Compound & Symmetry & Method & Remark & Result \\
\hline
ruthenium(0001)/single-layer gallium(II) sulfide contact & - & ML-r2SCAN+rVV10 & - & work of separation without relaxation 1.23 J m⁻² \\
amorphous Ta44Zr29Nb27 oxide & - & ML-r2SCAN & a learned potential made the glass & εs 20.6 \\
KPbIO6 & P312 & ML-r2SCAN & - & high-frequency relative permittivity 3.24 \\
silicon(110) covered by Er5Si3 & - & ML-r2SCAN & - & interfacial energy per unit area (γ_int) 0.62 J m⁻² \\